Approximate values from a learned model for materials that may not exist (not calculations)

Ti₃NbAu₄ in Im3̄m by ML-DFT-r2SCAN → phonon-limited resistivity at 300 K 36.5 μΩ cm
LiCuGa2Se4 in I-4 by ML-HSE06+D3 → estimated band gap 2.13 eV
glassy Ge₄₂Ag₁₁Te₄₂S₅ by ML-r2SCAN+rVV10 (remark: a learned potential made the glass) → density 5.77 g/cm³
Mg₃Cu₁₃Ag₈Sb₃W₃ in I4̄ by ML-DFT-r2SCAN → plasma frequency 2.70 eV
Sc3CoAg in Fmmm by ML-DFT-r2SCAN → formation energy -0.16 eV per atom
ML antimonene/Ti(101̄0) interface by ML-r2SCAN+rVV10 with HSE06 band edges (remark: this method failed a lab check) → electron barrier 1.20 eV
largely disordered Al₃Ni deposited on a-ZrO₂, with 7 O/nm² at the interface by ML-DFT-r2SCAN (remark: a learned potential made the glass; this method failed a lab check) → effective work function 3.50 eV
Cmcm CaSO4(010) on F-43m ZnS(110) by ML-r2SCAN+rVV10 (remark: this method failed a lab check) → work of separation 0.36 J/m²